Estimates, from a fitted model

# ML-estimated unit-cell parameter c [nm]
P42/mnm Cr0.43Ir0.57O2: 0.3908
P4/nmm SrFPbPO3: 0.890
I4/mmm Al2N3Ni2Tm3: 1.229
I4/mmm YbAl4.76Cu7.24: 0.892
P4/nmm FeCoSeS: 0.851
R-3m CsInF2: 1.695
P4/mbm Ca2CCl2O3: 0.780
P63/mmc Cr2Al0.1Ga0.9N: 1.551